# Output of a DFT surrogate for possibly hypothetical materials (not first-principles results)

Q: What does ML-r2SCAN with HSE06's shift give for amorphous Ta82La15Hf3 oxide (remark: a learned potential made the glass; this method failed a lab check)?
A: The estimated Tauc bandgap Eg is 4.74 eV.

Task: estimate the ML model of the study of a defect (r2SCAN, against HSE06's band edges) result for interstitial H in Hg3CdSe4 [Pmn21] (remark: further charges may be stable).
Answer: defect formation energy E_f (EF at midgap, most favorable chemical potentials) 0.65 eV